Throughout this document, values are a machine-learned model's estimates of what the named functional would produce, not calculations or measurements. Some random noise has been added.

Result for As substituting for C adjacent to substitutional Ti on the Si site in 4H-SiC (remark: all defects neutral), ML-HSE06 level, defect-pair binding energy: about 0.48 eV.
The short answer is that the ML-HSE06 neutral-pair binding energy for the W-on-Ga substitution adjacent to Br on the P sublattice in zinc-blende GaP is 0.09 eV.
For a single S atom replacing F and Cu substituting for Ca side by side in CaF2 (Fm-3m) (remark: all defects neutral), the pairwise binding energy at the ML-HSE06 level of theory is 2.89 eV.
The predicted binding energy (separated minus paired, all defects neutral) for the nearest-neighbour pair of the Zn interstitial and Na at an interstitial site in AlAs, using ML-HSE06, is about 0.8 eV.
Using ML-HSE06, we find that the neutral binding energy (referenced to the two isolated neutral defects, positive if pairing is favoured) for Hf0.5Zr0.5O2 in hafnia's polar orthorhombic form, with Hf and Zr in alternate (001) planes containing Sb occupying one Hf site and the Pt-on-Hf substitution as nearest neighbours is 4.0 eV.
The pair binding strength (energy by which the neutral pair lies below its separate neutral constituents) obtained with ML-HSE06 for the nearest-neighbour configuration of Ru at an interstitial site and the H interstitial in 3C-SiC is about 1.7 eV.
Next is GaAs (F-43m) containing the Ti-on-Ga substitution and the Sr_Ga substitutional defect as nearest neighbours, where ML-HSE06 puts the pair binding strength (energy by which the neutral pair lies below its separate neutral constituents) at about 1.57 eV.
